Estimates for ideal, clean interfaces

| Crystal | Theory | Remark | W_sep [J/m2] |
|---|---|---|---|
| hexagonal NbN(101̄1)/cubic NiAl(110) stack | ML-predicted r2SCAN+rVV10 | - | 3.34 |
| cubic Ir(111)/rhombohedral B(101̄1) stack | ML-predicted r2SCAN+rVV10 | this method failed a lab check: work of separation | 4.34 |
| hexagonal AuSn(101̄1)/cubic KHgF₃(100) stack | ML-predicted r2SCAN+rVV10 | this method failed a lab check: work of separation | 1.9 |
| hexagonal MoS₂(0001)/rhombohedral CuRhO₂(101̄4) stack | ML-predicted r2SCAN+rVV10 | - | 0.36 |